Properties predicted by machine learning for real and hypothetical materials (not first-principles results)

formula; space group; case; theory; remark; result
EuTm6TaCu2O16; R-3; -; ML-r2SCAN and HSE06; -; electronic dielectric constant 5.08
Hf2Ni9Ge; #123; -; ML-r2SCAN; -; plasma energy ħω_p (r2SCAN) 1.96 eV
Dy5Zn3Sn2As5; #65; -; ML-r2SCAN; -; intrinsic resistivity at 300 K 40.8 μΩ·cm
SrIrO3; #15; -; ML-r2SCAN; without LO-TO splitting; top zone-centre optical mode 668 cm^-1
SrPdZn4; #51; (001) face; ML-r2SCAN; -; E_surf 0.78 J/m2
BiLa7S12; #164; -; ML-r2SCAN; -; compression modulus 62 GPa
CuZn (110)/diamond-type C (001) interface; -; -; ML-r2SCAN+rVV10 with HSE06 band edges; -; n-type Schottky barrier height 4.53 eV
CaAl2O4; Pnma; (100) surface, from the bulk band edges; ML-HSE06; -; VBM depth below vacuum 5.49 eV
amorphous Fe78Al22 oxide; -; -; ML-r2SCAN+rVV10; a learned potential made the glass; energy of formation ΔEf -2.32 eV per atom
Pt3Bi gate on HfO2; -; -; ML-r2SCAN; a learned potential made the glass; unrelaxed work of adhesion 0.58 J/m2
CaCuCrS3; P21/m; -; ML-r2SCAN; without LO-TO splitting; top zone-centre optical mode 352 cm^-1
ZrO2-CaO-P2O5 glass (29 mol% CaO and 7.5 mol% P2O5, balance ZrO2); -; -; ML-r2SCAN+rVV10; a learned potential made the glass; energy of formation ΔEf -3.45 eV per atom
Ba5SrMg6; #71; -; ML-r2SCAN; -; enthalpy of formation -0.04 eV per atom
AuGa2 on ZnSe(001); -; -; ML-r2SCAN; -; interfacial energy σ 0.58 J/m2
single-layer ZrNCl on a NbC (100) electrode; -; -; ML-r2SCAN+rVV10; -; rigid work of separation 0.64 J/m2
Nb3Sb on InGaAs2(001); -; -; ML-r2SCAN with HSE06 band edges; this method failed a lab check; n-type Schottky barrier height -0.03 eV
S5H6FN3O3; #11; -; ML-r2SCAN+rVV10; -; hole effective mass mh* 5.3 m_0
Li4Mg6TiPbO12; #12; -; ML-r2SCAN; -; electron band mass 0.99 m_0
single-layer α-In2Se3 (octahedral In down) on a Td-MoTe2 electrode; -; -; ML-r2SCAN+rVV10; -; rigid work of separation 0.27 J/m2
K3RbV4Sn3PbCl24; P-1; -; ML-HSE06; -; predicted band gap 1.95 eV
CaPtV2O8; #164; Li substitutional on Ca (Li_Ca); ML-DD-RSH-CAM; further charges may be stable; trap level Et − Ev (+/0) 0.87 eV
C9H10BF4NO2; #2; -; ML-r2SCAN+rVV10; -; hole effective mass mh* 7.1 m_0
I4/mmm Na4OI2(001) on P4/nmm AlSF(001); -; -; ML-r2SCAN+rVV10; this method failed a lab check; interfacial work of separation 0.19 J/m2
Bi2Si3O9; #176; native O interstitial (O_i); ML-HSE06; further charges may be stable; trap level Et − Ev (0/-) 2.07 eV